Estimated by a model fitted to DFT

Within ML-predicted HSE06, the Ca_Ga-Mo_Ga complex in wurtzite GaN (remark: shallow levels aren't counted) is found to have a ε(0/-1) measured down from the conduction band edge of 0.22 eV.